Approximate values from a learned model for real and hypothetical materials.

LaYRh2In4 in P1 / ML-r²SCAN / estimated band gap 0.00 eV
LuLiO$_2$ in P3m1 / ML-r2SCANh / estimated band gap 5.62 eV